1. wurtz-stannite HgCu₂SiS₄, point defect Li_Hg, in the growth that favours it most: ML-r2SCAN with HSE06 band edges (remark: further charges may be stable) ΔHf (EF = E_VBM + Eg/2) -0.03 eV
2. ZnSe/Si0.03125Ge0.96875 on GaAs(001): ML-HSE06+SOC (remark: this method failed a lab check) conduction band step from ZnSe to Si₀.₀₃₁₂₅Ge₀.₉₆₈₇₅ -0.07 eV